# Output of a DFT surrogate for real and hypothetical materials (not first-principles results)

rhombohedral FeNiIn4O8 in R3m, #160 was studied in ML-r2SCAN+U and HSE06, where its index of refraction equals 2.04. Within ML-HSEsol, of the electrons alone, at long wavelengths, tetragonal ordered GaSb0.5P0.5 in P-4m2, #115 is found to have an index of refraction of 3.39. BaGaF5 in P212121 was studied in ML-HSE, where its index of refraction equals 1.503. Within ML-HSE, VHfF6 in Immm is found to have an index of refraction of 1.441.